* FrRbH2Cl4 (I422): ML-r2SCAN+rVV10 hole mass 3.1 m_e
* Ca2Ge7O16 (P-4b2): ML-r2SCANh electronic permittivity 3.1
* Pd3VS4 (Pm): ML-r2SCAN+rVV10 predicted band gap 0.0 eV
* TlPa(BO3)2 (C2/c): ML-PBEsol bulk modulus 57 GPa